Surrogate-model predictions

film of bcc Cs(100) on cubic ZnSe(100) | ML-estimated r2SCAN+rVV10 (remark: this method failed a lab check: work of separation) | work of separation: 0.9 J/m²
film of cubic PtSn2(111) on hexagonal Tc(10-10) | ML-estimated r2SCAN+rVV10 | work of separation: 2.5 J/m²